Estimates, from a fitted model

Columns: ML-estimated Debye temperature Θ_D [K]; ML-estimated bulk modulus [GPa]; ML-estimated volume per atom [Å³]; ML-estimated melting point [K]; ML-estimated highest optical phonon frequency [cm-1]
NaLaH2Te2O9 360, 70, 12.64, 1193, 1500
PrV5O8 560, 182, 10.59, 2152, 670
CrAs2 430, 121, 16.08, 1324, 320
Ca0.7Ba0.3Co2P2 380, 82, 16.05, 1536, 380
Sr5Ta3O12F 370, 101, 15.01, 2071, 910
Mo15O19 410, 167, 11.73, 1634, 660
YbHgCu4 240, 107, 15.31, 1122, 250
Ca3Sc 240, 23.9, 38.0, 1020, 190
YOs3B2 360, 267, 13.38, 2651, 610
Sr2IrNiO6 320, 144, 12.18, 1693, 730
Tl0.97Cs0.03I 110, 17.2, 38.4, 701, 50
Ce0.7La0.3O1.9 430, 173, 14.11, 2644, 530
Ag3SnSb7 180, 54, 26.7, 694, 160
OsB2C 590, 342, 8.59, 2148, 990
NdHfNbVP 260, 115, 19.31, 1844, 370
hexagonal BiRu (P63/mmc, #194) 210, 113, 20.5, 1343, 200
SrEuO3 360, 110, 15.22, 2113, 570
TeAs2 220, 45.8, 25.0, 787, 220
Ir3Ge2 280, 244, 14.73, 1619, 280
PtBi1.7C0.3 160, 100, 22.9, 973, 380
Ba0.5Nd0.5Cs3 53, 3.03, 91.2, 417, 130
BaIr2As2 240, 83, 21.0, 1801, 260
Fe0.59Ni3.41 450, 185, 11.06, 1616, 300
AgTbO2 270, 114, 16.72, 2041, 590
Nb4.75V0.25P4Pd4 340, 199, 14.74, 1718, 430
YTaSiTc 310, 145, 18.37, 2003, 350
CuIr2Te3.89S0.11 160, 83, 23.0, 1232, 240
cubic TiNi2O4 (Fd-3m, #227) 580, 186, 10.30, 2058, 740
Re3Si7 550, 218, 12.87, 2018, 450
La3Ni2B1.95Ga0.05N2.9 320, 136, 14.39, 1792, 920
TmP2Ir3 290, 225, 15.08, 2066, 450
CaY2MnNi7O13 520, 171, 10.68, 1825, 690